Surrogate-model predictions

At the ML-r2SCAN meta-GGA level, titanium-vacancy-assisted migration of titanium-site arsenic in C54 titanium disilicide in Fddd shows a migration barrier of 3.94 eV. According to estimated r2SCAN meta-GGA, antimony hopping between interstitial positions in wurtzite beryllium oxide in P63mc (1- charge state) has a migration barrier of 1.45 eV. At the estimated HSE06 hybrid DFT level, Ti_Ga-F_i in monoclinic gallium oxide (remark: shallow levels aren't counted) shows a transition level above valence band (0/-1) of 4.05 eV. At the surrogate r2SCAN meta-GGA level, iron hopping between interstitial positions in zircon-type hafnium silicate in I41/amd (1+ charge state) shows a migration barrier of 0.49 eV. At the estimated r2SCAN meta-GGA level, cadmium hopping between interstitial positions in zinc-blende gallium antimonide in F-43m (2+ charge state) shows a migration barrier of 0.54 eV. According to surrogate HSE06 hybrid DFT, F on Si's site next to O on Si's site in zinc-blende SiGe in F-43m (an ordered alloy) (remark: shallow levels aren't counted) has a transition level above valence band (0/-1) of 0.85 eV. According to ML-predicted HSE06 hybrid DFT, Sc on Ga's site next to Y on Ga's site in wurtzite GaN in P63mc has a binding energy (positive if they attract) (Sc_Ga(0) + Y_Ga(0) → Sc_Ga–Y_Ga(0)) of 0 eV. According to ML-predicted HSE06 hybrid DFT, Hf_Al-P_Al in alpha-alumina has a binding energy (positive if they attract) (between neutral defects) of 2.21 eV. According to ML-estimated HSE06 hybrid DFT, As on P's site next to Na on Ga's site in zinc-blende GaP in F-43m (remark: shallow levels aren't counted) has a transition level above valence band (-1/-2) of 0.72 eV. According to ML-HSE06 hybrid DFT, As on N's site next to Sc on Si's site in β-Si3N4 in P63/m (remark: shallow levels aren't counted) has a transition level below conduction band (+3/+1) of 5.03 eV. At the estimated HSE06 hybrid DFT level, V_N-Ni_i in c-boron nitride shows a binding energy (positive if they attract) (v_N(+1) + Ni_i(+1) → v_N–Ni_i(+2)) of 1.17 eV. At the ML-HSE06 hybrid DFT level, F on O's site next to Na on Si's site in α-quartz SiO2 in P3221 (remark: shallow levels aren't counted) shows a transition level above valence band (+2/+1) of 0.39 eV. According to estimated HSE06 hybrid DFT, V_Ge-Cr_i in tetragonal germanium dioxide (remark: shallow levels aren't counted) has a transition level above valence band (+1/0) of 1.16 eV. At the ML-HSE06 hybrid DFT level, As on N's site next to Zr on Al's site in wurtzite AlN in P63mc (remark: shallow levels aren't counted) shows a transition level below conduction band (+3/+2) of 5.28 eV. According to ML-HSE06 hybrid DFT, Sn_C-Cr_i in carbon in Fd-3m (remark: shallow levels aren't counted) has a transition level above valence band (+2/+1) of 1.73 eV. According to ML-predicted HSE06 hybrid DFT, In_Hf-O_i in monoclinic hafnium oxide has a binding energy (positive if they attract) (In_Hf(-1) + O_i(+2) → In_Hf–O_i(+1)) of 0.93 eV. At the estimated HSE06 hybrid DFT level, platinum hopping between interstitial positions in zinc-blende ZnTe in F-43m (2+ charge state) shows a migration barrier of 0.84 eV. At the ML-HSE06 hybrid DFT level, Ti_Sn-Zn_Sn in romarchite (tin monoxide) shows a binding energy (positive if they attract) (Ti_Sn(0) + Zn_Sn(-2) → Ti_Sn–Zn_Sn(-2)) of 0.03 eV. At the estimated HSE06 hybrid DFT level, B_Ti-H_i in anatase titanium dioxide in I41/amd shows a binding energy (positive if they attract) (Fermi level at the host's own trapped hole's level) of 0.44 eV. At the estimated HSE06 hybrid DFT level, F_Se-V_Se in 2H-tungsten diselenide in P63/mmc (remark: shallow levels aren't counted) shows a transition level above valence band (+1/0) of 0.63 eV. According to ML-predicted HSE06 hybrid DFT, S_Se-Zr_Zn in zinc-blende ZnSe has a binding energy (positive if they attract) (S_Se(0) + Zr_Zn(+1) → S_Se–Zr_Zn(+1)) of 0.15 eV. At the ML-predicted r2SCAN meta-GGA level, tungsten hopping between interstitial positions in bixbyite indium oxide in Ia-3 (6+ charge state) shows a migration barrier of 1.79 eV. According to ML-estimated HSE06 hybrid DFT, Lu on Zr's site next to N on O's site in monoclinic ZrO2 in P21/c has a binding energy (positive if they attract) (Lu_Zr(-1) + N_O(-1) → Lu_Zr–N_O(-2)) of -0.35 eV. At the ML-predicted HSE06 hybrid DFT level, Se_S-Zn_W in 2H-tungsten disulfide in P63/mmc shows a binding energy (positive if they attract) (Fermi level at the conduction band's bottom) of -0.01 eV.